| formula | space group | method | hydrostatic bulk modulus [GPa] |
|---|---|---|---|
| orthorhombic ZrNiMg$_2$ | Cmcm | ML-DFT-r2SCAN | 82 |
| Y8Al3Fe9Ni4 | P-62m | ML-DFT-r2SCAN | 87 |
| trigonal Ba$_4$Ta$_2$O$_9$ | P-3m1 | ML-DFT-r2SCAN | 89 |
| monoclinic Al$_2$HfO$_6$ | C2/m | ML-r2SCAN+U | 193 |
| Ba4FeSn4As4Pd7 | P21/m | ML-r2SCAN+rVV10 | 75 |
| tetragonal KSr$_3$ZnGa$_2$Pd$_2$ | P4/mmm | ML-DFT-r2SCAN | 25 |
| triclinic C$_{14}$H$_{18}$Cl$_2$N$_2$Pd | P-1 | ML-r2SCAN+rVV10 | 11 |
| orthorhombic Pt$_3$Si | P222$_1$ | ML-DFT-r2SCAN | 225 |
| orthorhombic SrMg$_2$Cu | Cmcm | ML-DFT-r2SCAN | 35 |
| orthorhombic Ca$_2$Sc$_3$NbZn$_3$Ga$_2$ | Pmmm | ML-DFT-r2SCAN | 68 |
| tetragonal TiTa$_5$Pt$_2$ | P-4m2 | ML-DFT-r2SCAN | 232 |
| tetragonal Y$_3$HfZn$_4$ | P4/mmm | ML-DFT-r2SCAN | 76 |
| monoclinic Y$_4$CuAu | C2/m | ML-DFT-r2SCAN | 58 |
| tetragonal LaMnAs$_2$ | P4/mmm | ML-r2SCAN+rVV10 | 75 |
| CaFeMnGa2 | P4/nmm | ML-DFT-r2SCAN | 67 |
| tetragonal Sr$_5$ZnSi$_4$ | P4/mmm | ML-DFT-r2SCAN | 39 |